Predictions of a model fitted to DFT (not first-principles results)

ML-r²SCAN+rVV10 with HSE06 band edges predicts that Nd(0001) on top of Mg2SiO4(100) (remark: this method failed a lab check; 4f levels left out) has a Schottky barrier height for electrons of 1.7 eV. ML-r²SCAN+rVV10 with HSE06 band edges gives ZrH2(101) on top of BaSrTi2O6(100) [perovskite (110)] (remark: this method failed a lab check) a Schottky barrier height for electrons of 0.0 eV. ML-r²SCAN+rVV10 with HSE06 band edges predicts that Nb(110) on top of LaN(100) (remark: this method failed a lab check) has a Schottky barrier height for electrons of -0.5 eV. ML-r²SCAN+rVV10 with HSE06 band edges predicts that V2C(111) on top of Sb2S3(100) (remark: this method failed a lab check) has a Schottky barrier height for electrons of 0.7 eV. ML-r²SCAN+rVV10 with HSE06 band edges predicts that WSi2(101) on top of Ba2ZnN2(001) (remark: this method failed a lab check) has a Schottky barrier height for electrons of 1.0 eV. ML-r²SCAN+rVV10 with HSE06 band edges gives Fm-3m ScS(100) on P63/mmc InGaO3(0001), fit 2 (remark: this method failed a lab check) a Schottky barrier height for electrons of -0.5 eV. ML-r²SCAN+rVV10 with HSE06 band edges predicts that WN(10-10) on top of ZnTe(110) (remark: this method failed a lab check) has a Schottky barrier height for electrons of 1.5 eV. ML-r²SCAN+rVV10 with HSE06 band edges gives Al(110) on top of PbO(100) (remark: this method failed a lab check) a Schottky barrier height for electrons of 0.7 eV. ML-r²SCAN+rVV10 with HSE06 band edges gives P63/mmc ZrNi3(10-10) on P213 FeSi(110) (remark: this method failed a lab check) a Schottky barrier height for electrons of 0.8 eV. ML-r²SCAN+rVV10 with HSE06 band edges predicts that Ti3B4(001) on top of La2O2S(0001) (remark: this method failed a lab check) has a Schottky barrier height for electrons of 0.6 eV. ML-r²SCAN+rVV10 with HSE06 band edges gives FeB(001) on top of La2O2Se(0001) (remark: this method failed a lab check) a Schottky barrier height for electrons of 1.5 eV. ML-r²SCAN+rVV10 with HSE06 band edges gives VP(10-10) on top of InSiTe3(0001) (remark: this method failed a lab check) a Schottky barrier height for electrons of 0.1 eV.